Approximate values: calculated results with some random noise added.

Approximate r2SCAN with HSE06 band edges puts the electron barrier for a NbNi3 contact to AlAs(001) (remark: this method failed its lab check) at about 0.71 eV.
In approximate r2SCAN+rVV10 with HSE06 band edges, the electron barrier associated with a Cd(0001)/CaF2(111) Schottky contact (remark: this method failed a lab check: a barrier's change between two metals on one substrate) is 3.60 eV.
Turning to a NbCrN contact to GaAs(100) (remark: this method failed its lab check), the approximate r2SCAN with HSE06 band edges electron barrier amounts to 0.97 eV.
The approximate r2SCAN+rVV10 with HSE06 band edges prediction for the electron barrier of the CoSi2(111)/monolayer WSSe (S side down) junction (remark: this method failed a lab check: a barrier's change between two contacts, against spectra) is 1.26 eV.
The entry for Si0.6Ba0.4O1.6 on a Si3Ge substrate (remark: a learned potential made the glass; this method failed its lab check) records the approximate r2SCAN with hybrid band edges electron barrier as 2.6 eV.
Estimated electron barrier for a LaPt2 contact to GaN(000-1) (remark: this method failed its lab check) (approximate r2SCAN with HSE06 band edges): 2.2 eV.
The value we adopt for the approximate r2SCAN+rVV10 with HSE06 band edges electron barrier of a VB(010)/AgCu2PS4(010) Schottky contact (remark: this method failed a lab check: a barrier's change between two metals on one substrate) is about 1.3 eV.
The electron barrier for Sc3RuC4 on N-terminated diamond(001) (remark: this method failed its lab check), according to approximate r2SCAN with HSE06 band edges, is 3.9 eV.
System: Al0.5Si0.5O0.39N0.91 on a GaN substrate (remark: a learned potential made the glass; this method failed a lab check: barrier for electrons); functional: approximate r2SCAN with hybrid band edges; electron barrier: about 3.02 eV.
Next is monolayer MoSSe (Se side down) on PtTe (remark: this method failed a lab check: a barrier's change between two contacts, against spectra), where approximate r2SCAN+rVV10 with HSE06 band edges puts the electron barrier at about 1.34 eV.
The electron barrier obtained with approximate r2SCAN with HSE06 band edges for NiSi2 on Si(001), with segregated Zn (remark: this method failed its lab check) is about 0.65 eV.
In the approximate r2SCAN+rVV10 with HSE06 band edges description of monolayer arsenene on Al(110) (remark: this method failed a lab check: a barrier's change between two contacts, against spectra), the electron barrier is 0.49 eV.
For the Ru(0001)/fluorite-structured BaF2(110) interface, approximate r2SCAN+rVV10 with HSE06 band edges gives the electron barrier as 3.42 eV.
Based on approximate r2SCAN+rVV10 with HSE06 band edges, the electron barrier for the In(101)/monolayer PbI2 junction (remark: this method failed a lab check: a barrier's change between two contacts, against spectra) is estimated at -0.63 eV.
For Si2Ta2O9 on a monolayer MoS2 substrate (remark: a learned potential made the glass; this method failed its lab check), the electron barrier at the approximate r2SCAN with hybrid band edges level of theory is 1.32 eV.
According to approximate r2SCAN+rVV10 with HSE06 band edges, the electron barrier for the Re(0001)/monolayer MoSi2N4 junction (remark: this method failed a lab check: a barrier's change between two contacts, against spectra) equals -0.25 eV.
Estimated electron barrier for the Sn(100)/scheelite-structured BaWO4(001) interface (approximate r2SCAN+rVV10 with HSE06 band edges): 2.39 eV.
If you need the electron barrier for an YMg(100)/SrBi2Ta2O9(100) Schottky contact (remark: this method failed a lab check: a barrier's change between two metals on one substrate), approximate r2SCAN+rVV10 with HSE06 band edges gives about 0.4 eV.
